# Approximate values from a learned model for materials that may not exist (not calculations)

1. single-layer WSi₂N₄/Ru(0001) interface: ML-r2SCAN+rVV10 with HSE06 band edges (remark: this method failed a lab check) barrier height Φ_Bn 0.99 eV
2. single-layer BiOI/W(100) interface: ML-r2SCAN+rVV10 with HSE06 band edges (remark: this method failed a lab check) barrier height Φ_Bn -0.70 eV
3. monolayer MoTe2 on Pb(100): ML-r2SCAN+rVV10 with HSE06 band edges (remark: this method failed a lab check) barrier height Φ_Bn 0.47 eV
4. single-layer BiOBr/NbC(100) interface: ML-r2SCAN+rVV10 with HSE06 band edges (remark: this method failed a lab check) barrier height Φ_Bn -0.55 eV
5. single-layer MoSi₂N₄/Pb(100) interface: ML-r2SCAN+rVV10 with HSE06 band edges (remark: this method failed a lab check) barrier height Φ_Bn 0.20 eV
6. monolayer PtSe2 on Pd(100): ML-r2SCAN+rVV10 with HSE06 band edges (remark: this method failed a lab check) barrier height Φ_Bn 1.12 eV
7. single-layer PtTe₂/RhTe₂ interface: ML-r2SCAN+rVV10 with HSE06 band edges (remark: this method failed a lab check) barrier height Φ_Bn 0.74 eV
8. monolayer BiOCl on AuAl2(111): ML-r2SCAN+rVV10 with HSE06 band edges (remark: this method failed a lab check) barrier height Φ_Bn -0.37 eV
9. single-layer MoS₂/HfN(100) interface: ML-r2SCAN+rVV10 with HSE06 band edges (remark: this method failed a lab check) barrier height Φ_Bn 0.32 eV
10. single-layer GaTe/Cd(0001) interface: ML-r2SCAN+rVV10 with HSE06 band edges (remark: this method failed a lab check) barrier height Φ_Bn 0.36 eV
11. single-layer ZrS₃/Bi(0001) interface: ML-r2SCAN+rVV10 with HSE06 band edges (remark: this method failed a lab check) barrier height Φ_Bn 0.10 eV
12. single-layer arsenene/Ag(111) interface: ML-r2SCAN+rVV10 with HSE06 band edges (remark: this method failed a lab check) barrier height Φ_Bn 0.52 eV